To the reader: each result here is what a machine-learned model estimates the named functional would give, not a calculation or measurement. Some random noise has been added.

In the estimated r2SCAN description of the Y2Au/Si(001) heterointerface hosting interstitial Sc (remark: an idealized interface), the segregation energy (minimum dopant energy over interface sites minus its energy within the semiconductor) is -1.71 eV.
For a substitutional Te atom at the interface between Zn and Si(110) (remark: an idealized interface), the estimated r2SCAN dopant segregation energy (best interface site relative to the semiconductor interior, negative if the interface is preferred) is -2.2 eV.
If estimated r2SCAN is used for Cu on Si(001) with Te occupying one Si site at the interface (remark: an idealized interface), the resulting segregation energy per dopant atom is about -1.37 eV.
The estimated r2SCAN number for the interface segregation energy (lowest-energy interface site minus semiconductor bulk site) of the O interstitial at the buried interface of TaB2-covered Si(001) (remark: an idealized interface) is about -0.76 eV.
When substitutional S at the junction of amorphous Ta0.9Nb0.1O2.5 and Si(001) (remark: an idealized interface; a learned potential made the glass) is treated with estimated r2SCAN, the interfacial dopant segregation energy is about -2.5 eV.
For an interstitial Ru atom located at the Si(001)/amorphous Zr0.9Al0.1O1.95 boundary (remark: an idealized interface; a learned potential made the glass), we find the estimated r2SCAN energy of segregation (dopant at the optimal interface site minus dopant in the semiconductor) to be about 0.0 eV.
With the estimated r2SCAN functional, the segregation energy (final minus initial energy as the dopant leaves the semiconductor interior for the best interface site) for the H_i defect placed at the Gd5Si3-on-Ge(111) interface (remark: an idealized interface) works out to -1.64 eV.
The segregation energy (dopant energy at the best interface site minus that inside the semiconductor) obtained with estimated r2SCAN for Te at a site normally held by Si at the Si(001) face beneath a layer of Pt3Ga (relaxed from COD 1523390) (remark: an idealized interface) is -1.5 eV.
For Mg substituting for Si at an interface site in the Pt3Si/SiGe(001) stack (remark: an idealized interface), the interfacial segregation energy at the estimated r2SCAN level of theory is about -2.1 eV.
